Ge2SiTe4 [I-42m]
functional: ML-r2SCAN and r2SCAN+rVV10
electronic polarisability: 44.4 Å³ per formula unit

CoAl2S4 [I-4]
functional: ML-r2SCAN and PBEsol+U
electronic polarisability: 21.9 Å³ per formula unit

Sr2Co(ZrO3)3 [P-1]
functional: ML-hybrid DFT (HSE06)
electronic polarisability: 24.3 Å³ per formula unit

AgScPuS4 [Imma]
functional: ML-DFT (r2SCAN)
electronic polarisability: 27.5 Å³ per formula unit

InFeO4 [P2_1/c]
functional: ML-PBEsol+U
electronic polarisability: 11.5 Å³ per formula unit

Y6ZnSi2S14 [P3]
functional: ML-hybrid DFT (HSE06)
electronic polarisability: 75 Å³ per formula unit

V2P4S13 [P-1]
functional: ML-r2SCAN+rVV10 and HSE06
electronic polarisability: 60.1 Å³ per formula unit

Cs2TiGe3O9 [P6_3/m]
functional: ML-DFT (r2SCAN)
electronic polarisability: 25.1 Å³ per formula unit

SbP5O14 [Pnma]
functional: ML-r2SCAN and HSE06
electronic polarisability: 22.2 Å³ per formula unit

Re3SeBr7 [P3m1]
functional: ML-hybrid DFT (HSE06)
electronic polarisability: 42.5 Å³ per formula unit

RbAt2Au8I3Cl6 [Cmm2]
functional: ML-r2SCAN and r2SCAN+rVV10
electronic polarisability: 70 Å³ per formula unit

Ag(AsF6)2 [P-1]
functional: ML-r2SCAN+rVV10 and HSE06
electronic polarisability: 13.6 Å³ per formula unit

TlMn2I5 [I4/mcm]
functional: ML-r2SCAN and r2SCAN+rVV10
electronic polarisability: 40.5 Å³ per formula unit

Rb6TeCl4 [P4/mnc]
functional: ML-hybrid DFT (HSE06)
electronic polarisability: 38.7 Å³ per formula unit

Rb2NiH4 [P4_2/mnm]
functional: ML-hybrid DFT (HSE06)
electronic polarisability: 11.6 Å³ per formula unit

Sr3As6O6N8 [P-3]
functional: ML-DFT (r2SCAN)
electronic polarisability: 41.7 Å³ per formula unit

PrOBr [P4/nmm]
functional: ML-hybrid DFT (HSE06)
electronic polarisability: 7.8 Å³ per formula unit

Cs2RbVF6 [R-3m]
functional: ML-r2SCAN+U and HSE06
electronic polarisability: 13.4 Å³ per formula unit

BiGaO3 [R3m]
functional: ML-DFT (r2SCAN)
electronic polarisability: 8.6 Å³ per formula unit

BaCuScTe3 [Cmcm]
functional: ML-DFT (r2SCAN)
electronic polarisability: 31.0 Å³ per formula unit

Bi(HPO3)(PO3) [Cmc2_1]
functional: ML-r2SCAN and r2SCAN+rVV10
electronic polarisability: 13.0 Å³ per formula unit

BiO2 [Pm]
functional: ML-hybrid DFT (HSE06)
electronic polarisability: 6.9 Å³ per formula unit

CsTlBr4 [Pnna]
functional: ML-hybrid DFT (HSE06)
electronic polarisability: 23.9 Å³ per formula unit

LiAu2SbO6 [P2_1/c]
functional: ML-hybrid DFT (HSE06)
electronic polarisability: 16.0 Å³ per formula unit

BaGd2O4 [Fd-3m]
functional: ML-hybrid DFT (HSE06)
electronic polarisability: 14.1 Å³ per formula unit

Cu2ZnO4 [I4_1/a]
functional: ML-hybrid DFT (HSE06)
electronic polarisability: 11.7 Å³ per formula unit

Cs2CdBr4 [P-1]
functional: ML-r2SCAN and r2SCAN+rVV10
electronic polarisability: 25.4 Å³ per formula unit

KLaW2O8 [C2/m]
functional: ML-DFT (r2SCAN)
electronic polarisability: 20.2 Å³ per formula unit

LiCuO2 [P2_1/m]
functional: ML-hybrid DFT (HSE06)
electronic polarisability: 5.54 Å³ per formula unit

Mn3Nb2O8 [I41/a]
functional: ML-hybrid DFT (HSE06)
electronic polarisability: 20.7 Å³ per formula unit

HgGa2TeS3 [R3m]
functional: ML-hybrid DFT (HSE06)
electronic polarisability: 27.3 Å³ per formula unit

CsYSe2 [P63/mmc]
functional: ML-hybrid DFT (HSE06)
electronic polarisability: 17.2 Å³ per formula unit